Compound, Symmetry, Case, Theory, Remark, Result
melt-quenched amorphous B0.47Ta0.38P0.15O2.03, -, -, ML-r2SCAN with HSE06's shift, a learned potential made the glass; this method failed a lab check, estimated Tauc bandgap Eg 5.00 eV
CsS2Y, "R-3m, No. 166", -, ML-r2SCAN+rVV10, -, G-modulus 28.8 GPa
LaF3, P-3m1, -, ML-DFT-r2SCAN, -, estimated band gap 6.88 eV
AgNbTe2, P21/m, -, ML-DFT-r2SCAN, -, G-modulus 25.0 GPa
cobalt arsenide (CoAs), "P42/mnm, No. 136", (201) surface plane, ML-DFT-r2SCAN, -, work function 4.93 eV
BaFO2Tb, "Cmcm, No. 63", F_O defect, ML-r2SCAN with HSE06 band edges, further charges may be stable; 4f levels left out, (-1/0) charge transition level above the VBM 5.02 eV
Ni(001) on Ta2O5(111), -, -, ML-r2SCAN+rVV10 with HSE06 band edges, -, n-type barrier height 1.11 eV
calcium metatantalate (CaTa2O6), "Pnma, No. 62", (201) surface plane, ML-r2SCAN+rVV10, -, ionization energy 6.19 eV
P42/nmc ZrO2(100) on P4mm PbTiO3(100), -, -, ML-r2SCAN+rVV10 with HSE06 band edges, -, valence-band offset (film minus the substrate) -1.24 eV
CrMo24W7, "Fm-3m, No. 225", -, ML-DFT-r2SCAN, -, incompressibility 278 GPa
Sc5Sn (010) surface, "Cmmm, No. 65", -, ML-DFT-r2SCAN, -, work function 3.57 eV
KNbO3/YAl0.5Sc0.5O3 on NdScO3(001), -, -, an ML model of a dielectric-dependent hybrid + spin-orbit coupling, this method failed a lab check, valence-band offset (first layer minus the second layer) 0.27 eV
melt-quenched amorphous Si0.39Ta0.31Al0.3O2, -, -, ML-r2SCAN+rVV10, a learned potential made the glass, density (d) 4.26 g cm⁻³
tetragonal CuGaSe2(110) on a CaBeSe2(100) (P-4m2) [zincblende (110)] substrate, -, -, ML-r2SCAN+rVV10 with HSE06 band edges, -, valence-band offset (film minus the substrate) 0.75 eV
melt-quenched amorphous Zn0.74Zr0.19Hf0.07O1.26, -, -, ML-r2SCAN+rVV10, a learned potential made the glass, elastic modulus (E) 103 GPa
Sc2ZnMo2O9, C2/c, "Sc migration by the vacancy mechanism, charge: 3, path: the easiest", ML-r2SCAN on a learned potential's paths, -, migration barrier Em 2.01 eV
YAu/ZnTe(110) interface, -, -, ML-r2SCAN with HSE06 band edges, this method failed a lab check, n-type barrier height 0.70 eV
FeGa5, "I4/mcm, No. 140", "Fe–Ga exchange defect, charge: 0", ML-DFT-r2SCAN, -, energy cost of swapping two nearby atoms 0.75 eV
Cr2CTe2 bilayer, -, -, ML-r2SCAN+rVV10, this method failed a lab check, energy per unit area required to separate the layers 0.376 J/m²
Cl6KMgRh, "P312, No. 149", -, ML-DFT-HSE06, -, estimated band gap 3.65 eV
K2S11Sb4, "C2/m, No. 12", -, ML-DFT-r2SCAN, -, electron band mass 0.92 m₀
LiZrSc4As2Se5, C2/m, -, "ML-r2SCAN+rVV10, from the Fermi surface", -, direction-averaged plasma frequency 2.88 eV
Tl2Be4Zn3Sn3O16, P2, (100) surface, ML-DFT-r2SCAN, -, specific surface energy 1.21 J/m²
AgLaSc2 (110) surface, "Cmcm, No. 63", -, ML-DFT-r2SCAN, -, specific surface energy 1.05 J/m²
HfS2, Fd-3m, interstitial H, ML-DFT-HSE06, further charges may be stable, (0/+1) charge transition level above the VBM 1.42 eV
amorphous SiO2/HfO2 gate stack with 3.6×10¹⁴ cations/cm² in its 50% Mg–50% Sc oxide dipole layer, -, -, ML-DFT-r2SCAN, a learned potential made the glass; this method failed a lab check; the HfO2 is largely crystalline, gate threshold voltage shift -0.256 V
film of tetragonal SnO(001) on hexagonal MoTe2(0001), -, -, ML-r2SCAN+rVV10, this method failed a lab check, work per unit area to separate the interface into two free surfaces 0.29 J/m²
a-Fe0.7Zr0.22Ta0.08, -, -, ML-DFT-r2SCAN, a learned potential made the glass, density (d) 8.32 g cm⁻³
Sr5ZnSnPd2, Fmm2, -, ML-DFT-r2SCAN, -, ρ(300 K) 79 micro-ohm cm
Mg4O9Ta2, "P-3c1, No. 165", -, ML-DFT-HSE06, -, high-frequency relative permittivity 3.49
Ti10Cu6Si3Ag6, P-6, -, ML-DFT-r2SCAN, -, direction-averaged coefficient of linear thermal expansion (CLTE) at 300 K 11.7 ppm/K
Ag2Ca3Sn, "Cmcm, No. 63", -, ML-DFT-r2SCAN, -, plasma frequency 2.89 eV